Estimates for ideal, clean interfaces

formula  functional  work of separation [J/m²]
cubic Cu₃NbSe₄(100) deposited on tetragonal BaTiO₃(100)  ML-r²SCAN+rVV10  0.94